Machine-learning estimates, not calculations

1. Pm-3m LaCd(100) on Pmmn Cu3Sn(021): surrogate r2SCAN+rVV10 work of separation 2.44 J/m²
2. tetragonal CoSn₂(110) with an orthorhombic W₂C(010) overlayer: surrogate r2SCAN+rVV10 work of separation 3.21 J/m²
3. P-6m2 MoP(10-10) on C2/m HgCdO2(11-1): surrogate r2SCAN+rVV10 (remark: this method failed a lab check: work of separation) work of separation 1.46 J/m²
4. rhombohedral Cr₂O₃(0001) with a rhombohedral Sb(0001) overlayer: surrogate r2SCAN+rVV10 (remark: this method failed a lab check: work of separation) work of separation 0.76 J/m²
5. monoclinic ScTaO₄(110) with a cubic Ni₃Si(100) overlayer: surrogate r2SCAN+rVV10 (remark: this method failed a lab check: work of separation) work of separation 1.47 J/m²
6. tetragonal IrO₂(101) with a cubic YB₁₂(111) overlayer: surrogate r2SCAN+rVV10 work of separation 4.09 J/m²
7. orthorhombic PbCl₂(001) with a rhombohedral Sr₂NBr(10-14) overlayer: surrogate r2SCAN+rVV10 work of separation 0.69 J/m²
8. P4/nmm Bi2OS2(001) on F-43m SiC(110): surrogate r2SCAN+rVV10 work of separation 1.32 J/m²
9. trigonal ZrSe₂(0001) with a cubic Ag(111) overlayer: surrogate r2SCAN+rVV10 (remark: this method failed a lab check: work of separation) work of separation 0.81 J/m²
10. cubic Ge(100) with a tetragonal MgGeAs₂(110) overlayer: surrogate r2SCAN+rVV10 work of separation 1.08 J/m²
11. trigonal HfS₂(0001) with a cubic LaS(100) overlayer: surrogate r2SCAN+rVV10 (remark: this method failed a lab check: work of separation) work of separation 1.23 J/m²
12. Sr(111) bonded to tetragonal zirconia-type HfO₂(001): surrogate r2SCAN+rVV10 (remark: this method failed a lab check: a work of adhesion's change between two substrates) work of separation 1.27 J/m²
13. monoclinic CuAl(10-1) with an orthorhombic NiGe(101) overlayer: surrogate r2SCAN+rVV10 work of separation 2.87 J/m²
14. In(101) bonded to PtSi(011): surrogate r2SCAN+rVV10 (remark: this method has passed no lab check, and failed one on pairs that react) work of separation 1.61 J/m²
15. F-43m GaSb(100) on Fm-3m LiI(100): surrogate r2SCAN+rVV10 work of separation 0.42 J/m²
16. P63/mmc MoS2(0001) on Fm-3m Rb2Se(111): surrogate r2SCAN+rVV10 work of separation 0.26 J/m²